Neural-network predictions for known or invented materials (not first-principles results).

Crystal  Space group  Method  Estimated smallest direct band-gap energy Eg,dir [eV]
cesium uranium neptunium sulfide Cs3U2NpS9  #164  ML-HSE06  1.2